All results below come from a machine-learned surrogate that estimates what the named method would give; none is a calculation or measurement. Some random noise has been added.

For the Nb5Si3/Ge (111) interface with an extra molybdenum atom between lattice sites (remark: an idealized interface), the surrogate DFT (r2SCAN) best-site segregation energy is -2.7 eV.
Surrogate DFT (r2SCAN) predicts the segregation energy (best interface site versus semiconductor bulk, negative values favour pile-up) for the amorphous Al2Ti2O7/Si (001) heterointerface hosting a single tin atom replacing Si (remark: an idealized interface; a learned potential made the glass) to be about -0.14 eV.
Going by surrogate DFT (r2SCAN), the interface segregation energy (lowest-energy interface site minus semiconductor bulk site) for the germanium-on-Si substitution placed at the La-on-Si (001) interface (remark: an idealized interface) should be -0.3 eV.
Here the best-site segregation energy (interface minus semiconductor interior) for germanium occupying one Si site at the buried interface of Er3Si5 (AlB2 type with ordered vacancies)-covered Si (110) (remark: an idealized interface) is given by surrogate DFT (r2SCAN) as -0.1 eV.
In surrogate DFT (r2SCAN), the interface segregation energy (referenced to the dopant inside the semiconductor, negative if the best interface site attracts it) associated with the gold interstitial located at the Si (001)/amorphous Ho2Si2O7 boundary (remark: an idealized interface; a learned potential made the glass) is -1.4 eV.
With exchange and correlation described by surrogate DFT (r2SCAN), the interface segregation energy for the Sr/Si (111) interface with a single bismuth atom replacing Si (remark: an idealized interface) is -1.26 eV.
For substitutional arsenic on the Si site at an interface site in the LaGe/Si (110) stack (remark: an idealized interface), the segregation energy (dopant energy at the best interface site minus that inside the semiconductor) at the surrogate DFT (r2SCAN) level of theory is -1.5 eV.
The short answer is that the surrogate DFT (r2SCAN) segregation energy (dopant energy at the best interface site minus that inside the semiconductor) for the boron interstitial located at the Si (001)/Cr boundary (remark: an idealized interface) is -3.29 eV.
Entry for the CaGe2 (CaSi2 type)/Si (111) heterointerface hosting the silver interstitial (remark: an idealized interface): surrogate DFT (r2SCAN) bulk-to-interface segregation energy = -1.0 eV.
The surrogate DFT (r2SCAN) best-site segregation energy for arsenic on the Ge sublattice located at the Ge (111)/NbNi3 (relaxed from COD 1522733) boundary (remark: an idealized interface) is about -0.9 eV.
In surrogate DFT (r2SCAN), the energy of segregation (dopant at the optimal interface site minus dopant in the semiconductor) associated with interstitial aluminum sitting between the La5Si3 film and the Ge (001) surface (remark: an idealized interface) is -3.5 eV.
Property: minimum segregation energy (interface minus semiconductor interior, at the most favourable site); system: selenium on the Si sublattice placed at the Rh2Ge-on-Si (001) interface (remark: an idealized interface); surrogate DFT (r2SCAN) value: -1.7 eV.
